Approximate values from a learned model for materials that may not exist:

ML-r²SCAN gives a-SiO2/(Li,Zr)Ox/a-HfO2 (Li:Zr = 75:25 in the interlayer) (remark: a learned potential made the glass; this method failed a lab check; the HfO2 is largely crystalline) a change in threshold voltage of -0.739 V. ML-r²SCAN predicts that a-SiO2/(Ce,In)Ox/a-HfO2 (Ce:In = 50:50 in the interlayer) (remark: a learned potential made the glass; this method failed a lab check; the HfO2 is largely crystalline) has a change in threshold voltage of -0.341 V. ML-r²SCAN gives a-SiO2/(B,Li)Ox/a-HfO2 (B:Li = 50:50 in the interlayer) (remark: a learned potential made the glass; this method failed a lab check; the HfO2 is largely crystalline) a change in threshold voltage of -0.714 V. ML-r²SCAN gives amorphous SiO2/HfO2 with an oxide layer of Sc, at 10.9×10¹⁴ cations/cm² (remark: a learned potential made the glass; this method failed a lab check; the HfO2 is largely crystalline) a change in threshold voltage of -0.118 V. ML-r²SCAN gives a-SiO2/(V,Ga)Ox/a-HfO2 (V:Ga = 75:25 in the interlayer) (remark: a learned potential made the glass; this method failed a lab check; the HfO2 is largely crystalline) a change in threshold voltage of -0.105 V. ML-r²SCAN gives a-SiO2/(Dy,Tl)Ox/a-HfO2 (Dy:Tl = 75:25 in the interlayer) (remark: a learned potential made the glass; this method failed a lab check; the HfO2 is largely crystalline) a change in threshold voltage of -0.589 V. ML-r²SCAN gives a-SiO2/NaO_x/a-HfO2 (remark: a learned potential made the glass; this method failed a lab check; the HfO2 is largely crystalline) a change in threshold voltage of -1.634 V. ML-r²SCAN gives a-SiO2/(Ta,V)Ox/a-HfO2 (Ta:V = 75:25 in the interlayer) (remark: a learned potential made the glass; this method failed a lab check; the HfO2 is largely crystalline) a change in threshold voltage of -0.285 V. ML-r²SCAN gives a-SiO2/(Ca,Zr)Ox/a-HfO2 (Ca:Zr = 75:25 in the interlayer) (remark: a learned potential made the glass; this method failed a lab check; the HfO2 is largely crystalline) a change in threshold voltage of -0.691 V. ML-r²SCAN gives amorphous SiO2/HfO2 with an oxide layer of 75% Pm and 25% La (remark: a learned potential made the glass; this method failed a lab check; the HfO2 is largely crystalline) a change in threshold voltage of -0.580 V. ML-r²SCAN gives a-SiO2/(Ge,Tm)Ox/a-HfO2 (Ge:Tm = 50:50 in the interlayer) (remark: a learned potential made the glass; this method failed a lab check; the HfO2 is largely crystalline) a change in threshold voltage of -0.130 V. ML-r²SCAN predicts that an amorphous SiO2/HfO2 stack with a layer of holmium oxide at a cation areal density of 3.6×10¹⁴ cm⁻² (remark: a learned potential made the glass; this method failed a lab check; the HfO2 is largely crystalline) has a change in threshold voltage of -0.340 V. ML-r²SCAN gives a-SiO2/(B,Nb)Ox/a-HfO2 (B:Nb = 50:50 in the interlayer) (remark: a learned potential made the glass; this method failed a lab check; the HfO2 is largely crystalline) a change in threshold voltage of -0.192 V. ML-r²SCAN predicts that a-SiO2/(Li,Ac)Ox/a-HfO2 (Li:Ac = 75:25 in the interlayer) (remark: a learned potential made the glass; this method failed a lab check; the HfO2 is largely crystalline) has a change in threshold voltage of -0.837 V. ML-r²SCAN predicts that amorphous SiO2/HfO2 with an oxide layer of 50% P and 50% Sc (remark: a learned potential made the glass; this method failed a lab check; the HfO2 is largely crystalline) has a change in threshold voltage of -0.279 V. ML-r²SCAN predicts that a-SiO2/(Al,Ti)Ox/a-HfO2 (Al:Ti = 75:25 in the interlayer) (remark: a learned potential made the glass; this method failed a lab check; the HfO2 is largely crystalline) has a change in threshold voltage of 0.170 V. ML-r²SCAN predicts that amorphous SiO2/HfO2 with an oxide layer of 75% Lu and 25% Ce (remark: a learned potential made the glass; this method failed a lab check; the HfO2 is largely crystalline) has a change in threshold voltage of -0.321 V. ML-r²SCAN predicts that a-SiO2/TeO_x/a-HfO2 (remark: a learned potential made the glass; this method failed a lab check; the HfO2 is largely crystalline) has a change in threshold voltage of -0.913 V. ML-r²SCAN gives amorphous SiO2/HfO2 with an oxide layer of 50% Gd and 50% Y (remark: a learned potential made the glass; this method failed a lab check; the HfO2 is largely crystalline) a change in threshold voltage of -0.425 V. ML-r²SCAN predicts that a-SiO2/(Nb,Ta)Ox/a-HfO2 (Nb:Ta = 50:50 in the interlayer) (remark: a learned potential made the glass; this method failed a lab check; the HfO2 is largely crystalline) has a change in threshold voltage of -0.224 V. ML-r²SCAN gives a-SiO2/(Nd,Ta)Ox/a-HfO2 (Nd:Ta = 50:50 in the interlayer) (remark: a learned potential made the glass; this method failed a lab check; the HfO2 is largely crystalline) a change in threshold voltage of -0.300 V. ML-r²SCAN gives a-SiO2/(Li,Eu)Ox/a-HfO2 (Li:Eu = 75:25 in the interlayer) (remark: a learned potential made the glass; this method failed a lab check; the HfO2 is largely crystalline) a change in threshold voltage of -0.770 V. ML-r²SCAN gives a stack with a mixed oxide of actinium (50%) and indium (50%) between amorphous SiO2 and amorphous HfO2 at a coverage of 3.6×10¹⁴ cations/cm² (remark: a learned potential made the glass; this method failed a lab check; the HfO2 is largely crystalline) a change in threshold voltage of -0.459 V. ML-r²SCAN gives a-SiO2/(U,Ta)Ox/a-HfO2 (U:Ta = 75:25 in the interlayer) (remark: a learned potential made the glass; this method failed a lab check; the HfO2 is largely crystalline) a change in threshold voltage of -0.260 V. ML-r²SCAN gives a-SiO2/(W,Sc)Ox/a-HfO2 (W:Sc = 75:25 in the interlayer) (remark: a learned potential made the glass; this method failed a lab check; the HfO2 is largely crystalline) a change in threshold voltage of -0.156 V. ML-r²SCAN predicts that a-SiO2/(Gd,Lu)Ox/a-HfO2 (Gd:Lu = 75:25 in the interlayer) (remark: a learned potential made the glass; this method failed a lab check; the HfO2 is largely crystalline) has a change in threshold voltage of -0.395 V. ML-r²SCAN predicts that amorphous SiO2/HfO2 with an oxide layer of 75% Ag and 25% Rb (remark: a learned potential made the glass; this method failed a lab check; the HfO2 is largely crystalline) has a change in threshold voltage of -1.287 V. ML-r²SCAN predicts that a-SiO2/(Sr,Ho)Ox/a-HfO2 (Sr:Ho = 75:25 in the interlayer) (remark: a learned potential made the glass; this method failed a lab check; the HfO2 is largely crystalline) has a change in threshold voltage of -0.992 V. ML-r²SCAN gives a-SiO2/(P,Pr)Ox/a-HfO2 (P:Pr = 75:25 in the interlayer) (remark: a learned potential made the glass; this method failed a lab check; the HfO2 is largely crystalline) a change in threshold voltage of -0.513 V. ML-r²SCAN predicts that a stack with a mixed oxide of actinium (50%) and thallium (50%) between amorphous SiO2 and amorphous HfO2 at a coverage of 3.6×10¹⁴ cations/cm² (remark: a learned potential made the glass; this method failed a lab check; the HfO2 is largely crystalline) has a change in threshold voltage of -0.909 V. ML-r²SCAN gives a-SiO2/(Zr,P)Ox/a-HfO2 (Zr:P = 75:25 in the interlayer) (remark: a learned potential made the glass; this method failed a lab check; the HfO2 is largely crystalline) a change in threshold voltage of -0.179 V.